# Predictions of a model fitted to DFT for possibly hypothetical materials

Task: estimate the ML-r2SCAN+rVV10 with HSE06 band edges result for an orthorhombic AlGaN2 (100) [wurtzite (11-20)]/cubic iron disulfide (100) heterostructure.
Answer: VBO (AlGaN2 − FeS2) -0.58 eV

Task: estimate the ML-r2SCAN+rVV10 with HSE06 band edges result for a zircon-type gadolinium vanadate (110)/tetragonal Ba2OTe (001) heterostructure (remark: 4f levels left out).
Answer: VBO (GdVO4 − Ba2OTe) -3.64 eV

Q: What does ML-r2SCAN+rVV10 with HSE06 band edges give for a trigonal samarium oxysulfide (01-11)/xenotime terbium phosphate (100) heterostructure (remark: 4f levels left out)?
A: The VBO (Sm2O2S − TbPO4) is 2.29 eV.

Task: estimate the ML-r2SCAN+rVV10 with HSE06 band edges result for a trigonal zirconium disulfide (0001)/orthorhombic indium(I) bromide (010) heterostructure.
Answer: VBO (ZrS2 − InBr) -1.47 eV